Predictions of a model fitted to DFT for known or invented materials

crystal & space group & system & method & result \\
\hline
GeSi$_2$Sn & I$\bar{4}$2d & - & ML-HSE06 & RI 3.66 \\
Al$_4$Cu$_5$Zn & P4/mmm & - & ML-r2SCAN & real dielectric function ε$_1$(633 nm) -15.9 \\
Mo$_3$Sb$_4$W & Amm2 & - & ML-r2SCAN & ħω_p,min 1.75 eV \\
P3121 BaZnO2(10-10) on Fm-3m KI(100) & - & - & ML-r²SCAN+rVV10 & interface dipole potential 0.21 eV \\
NaCu2O4 & R32 & - & ML-r²SCAN+U & density ρ 4.18 g/cm3 \\
Fe$_2$MgPd$_6$ & P4$_2$/mnm & - & ML-r2SCAN & total solar absorptance of an opaque surface 33.9 % \\
KCr(PO4)F & Pna21 & - & ML-r²SCAN+U shifted to the HSE06 gap & n(589 nm) 1.66 \\
Al$_2$B$_3$Li$_2$O$_9$Rb & P2/c & - & ML-r2SCAN & E(VB) − E(VB−1) 0.000 eV \\
Mg3Pt2Sn2 & P63/mmc & - & ML-r2SCAN & Q$_{LSP}$ (−ε′/ε″) at 633 nm 0.34 \\
SrB2C2 & I4/mcm & at 300 K & ML-r2SCAN & κ$_L$ along c 13.3 W/m·K \\
OSe$_2$Y$_2$ & P2$_1$/c & 300 K & ML-r2SCAN & heat-capacity-weighted anharmonic phonon linewidth as a percentage of frequency 1.46 \\
Rh3In2Ga & P-3m1 & - & ML-r2SCAN & CIE 1976 lightness 74.4 \\